Machine-learning estimates, not calculations

1. ruthenium(10-10)/potassium magnesium fluoride (100) interface: ML-r²SCAN+rVV10 (remark: this method failed a lab check: work of separation) work of separation 0.84 J/m²
2. cobalt aluminide (110)/Pd16S7(110) interface: ML-r²SCAN+rVV10 work of separation 3 J/m²
3. lanthanum nitride (100)/scandium nitride (100) interface: ML-r²SCAN+rVV10 work of separation 0.76 J/m²
4. titanium aluminum carbide 312 (0001)/hafnium dodecaboride (111) interface: ML-r²SCAN+rVV10 work of separation 8.4 J/m²
5. Zr3Al3C5(0001)/zinc telluride (111)B interface: ML-r²SCAN+rVV10 (remark: this method failed a lab check: work of separation) work of separation 1.22 J/m²
6. Nb5N6(0001)/ZrCoBi(100) interface: ML-r²SCAN+rVV10 (remark: this method failed a lab check: work of separation) work of separation 2.08 J/m²
7. hafnium oxide (010) [Pbca]/Gd3NbO7(010) interface: ML-r²SCAN+rVV10 work of separation 2.09 J/m²
8. ErMg(111)/SrMg2As2(0001) interface: ML-r²SCAN+rVV10 (remark: this method failed a lab check: work of separation) work of separation 1.52 J/m²
9. CoPt(001)/cadmium telluride (100) interface: ML-r²SCAN+rVV10 (remark: this method failed a lab check: work of separation) work of separation 2.03 J/m²
10. Fm-3m LaMg3(110) on P63/mmc Ho(10-10): ML-r²SCAN+rVV10 work of separation 2.05 J/m²
11. zirconium trialuminide (001)/LaCuO2(01-12) interface: ML-r²SCAN+rVV10 (remark: this method failed a lab check: work of separation) work of separation 1.37 J/m²
12. LaCu2(10-11)/Ta4AlC3(0001) interface: ML-r²SCAN+rVV10 work of separation 3.08 J/m²
13. Fd-3m LuIr2(110) on Fm-3m Al(111): ML-r²SCAN+rVV10 work of separation 4.15 J/m²
14. nickel arsenide (10-10)/dicobalt boride (110) interface: ML-r²SCAN+rVV10 work of separation 3.43 J/m²
15. indium(001)/zinc selenide (110) interface: ML-r²SCAN+rVV10 (remark: this method failed a lab check: work of separation) work of separation 0.63 J/m²
16. SrNbO3(010)/HfSiS(001) interface: ML-r²SCAN+rVV10 work of separation 1.2 J/m²
17. Pm-3m ZrRu(100) on Fd-3m ZrW2(110): ML-r²SCAN+rVV10 work of separation 5.65 J/m²
18. P-43m Cu3TaS4(100) on I-4 Cu2ZnSnS4(001): ML-r²SCAN+rVV10 work of separation 1.27 J/m²
19. titanium ditelluride (0001)/LaSb5O12(10-14) interface: ML-r²SCAN+rVV10 (remark: this method failed a lab check: work of separation) work of separation 0.2 J/m²
20. CsCuO(110)/barium hexafluoronickelate(IV) (11-20) interface: ML-r²SCAN+rVV10 work of separation 0.92 J/m²
21. Ru5Si3(010)/AlInN2(100) [wurtzite (11-20)] interface: ML-r²SCAN+rVV10 (remark: this method failed a lab check: work of separation) work of separation 2.73 J/m²
22. Pm-3m TbMg(100) on I-42m Cu2ZnGeSe4(001): ML-r²SCAN+rVV10 (remark: this method failed a lab check: work of separation) work of separation 2.94 J/m²
23. nickel oxide (100)/magnesium metagermanate (11-1) interface: ML-r²SCAN+rVV10 work of separation 1.14 J/m²
24. lutetium niobate (010)/K2PtS2(001) interface: ML-r²SCAN+rVV10 work of separation 0.38 J/m²